Surrogate-model predictions

crystal; symmetry; system; functional; remark; result
zinc blende cadmium telluride; -; substitutional F on the Te site paired with substitutional W on the Cd site; surrogate DFT-HSE06; -; E_bind (positive = bound) for (F_Te-W_Cd)[+1] formed from F_Te[+1] + W_Cd[0] 0.52 eV
baddeleyite (zirconia); -; substitutional S on the O site paired with a vacant O site; ML-predicted DFT-HSE06; -; E_bind (positive = bound) for (S_O-Va_O)[+1] formed from S_O[0] + Va_O[+1] 0.57 eV
hexagonal gallium nitride; -; substitutional Mo on the Ga site paired with substitutional Sr on the Ga site; ML-predicted DFT-HSE06; shallow levels aren't counted; (+1/0) donor level above the valence band 2.01 eV
hafnium silicate; No. 141; substitutional Mn on the Si site paired with a vacant O site; estimated DFT-HSE06; shallow levels aren't counted; (-1/-2) double acceptor level above the valence band 4.74 eV
diamond cubic silicon; No. 227; Pd substitutional paired with a Sb substitutional; ML-estimated DFT-HSE06; -; E_bind (positive = bound) for (Pd_Si-Sb_Si)[-1] formed from Pd_Si[-1] + Sb_Si[+1] + e⁻ 0.69 eV
rutile titanium dioxide; No. 136; substitutional Lu on the Ti site paired with substitutional Se on the O site; surrogate DFT-HSE06; -; E_bind (positive = bound) for (Lu_Ti-Se_O)[+5] formed from Lu_Ti[+1] + Se_O[+4] 0.66 eV
3C-silicon carbide; -; substitutional As on the C site paired with substitutional Be on the Si site; ML-estimated DFT-HSE06; -; E_bind (positive = bound) for Fermi level at the conduction band minimum 1.95 eV
disilicon dinitride oxide; No. 36; substitutional C on the N site paired with the Na interstitial; estimated DFT-HSE06; -; E_bind (positive = bound) for Fermi level in the middle of the gap 1.19 eV